Learned estimates of DFT results for materials that may not exist (not calculations)

ML-HSE06+D3 predicts that tetragonal Sc5TlSe2S6 (P-4c2) has a predicted bandgap energy of 1.67 eV.